Q: What does ML-r2SCAN+U give for cubic FeIr2O4 (#227)?
A: The hole mass is 3.17 m_e.

Task: estimate the ML-r²SCAN result for the TiGa3/Si(001) interface, with Se segregation.
Answer: interface energy 0.95 J/m²

Q: What does ML-r²SCAN give for a (112)-oriented surface of monoclinic Sr3Pd4Si2 (#12)?
A: The work function is 3.25 eV.

Task: estimate the ML-r²SCAN result for cubic Li6ZnInPd5Pt (#216).
Answer: shear modulus 32.6 GPa

Q: What does ML-r2SCAN+rVV10 give for the RuAl(110)/monolayer GaTe junction?
A: The unrelaxed work of separation is 1.36 J/m².

Q: What does ML-r2SCAN+rVV10 give for a-Hf0.84Lu0.16O1.257N0.442 (remark: a learned potential made the glass)?
A: The density is 9.81 g/cm³.

Task: estimate the ML-r2SCAN+rVV10 result for triclinic NaScSn2F8 (#1).
Answer: bulk modulus 30.3 GPa

Task: estimate the ML-r2SCAN+rVV10 result for the Pd(100)/monolayer WSSe (Se side down) junction.
Answer: unrelaxed work of separation 1.32 J/m²

Task: estimate the ML model of the study of adsorption in HSE06 (starting from r2SCAN's structures) result for a (001)-oriented surface of orthorhombic Sr2RhIr (#38).
Answer: adsorption energy of H2O by HSE06 -0.70 eV

Task: estimate the ML-r²SCAN result for BaGd2Nb3Si2SnN11 (Cc) (remark: without LO-TO splitting).
Answer: top optical phonon 1010 cm-1

Q: What does ML-DD-RSH-CAM give for the fluorine vacancy (VF) in monoclinic RbRh2F7 (#15) (remark: further charges may be stable)?
A: The transition level above valence band (+1/0) is 2.50 eV.

Q: What does ML-r2SCAN+rVV10 give for a WSi2(001)/CdCl2(0001) stack (remark: this method failed a lab check)?
A: The work of separation is 0.26 J/m².

Task: estimate the ML-r²SCAN result for tetragonal ordered Hf0.8Ti0.2Si (#87) (remark: without LO-TO splitting).
Answer: top optical phonon 399 cm-1

Task: estimate the ML-r²SCAN result for the crystalline Zr3WN4/amorphous ZrO2 interface, interfacial oxygen 2 nm⁻² (remark: a learned potential made the glass).
Answer: unrelaxed work of separation 4.67 J/m²

Task: estimate the ML-r2SCAN+rVV10 result for amorphous Al26Sn12Ga62 (remark: a learned potential made the glass).
Answer: Young's modulus 65 GPa

Q: What does an ML model of a dielectric-dependent hybrid with spin–orbit coupling give for K0.5Na0.5NbO3/AgTaO3 on SrTiO3(001) (remark: this method failed a lab check)?
A: The hole barrier from the first layer into the second is -0.59 eV.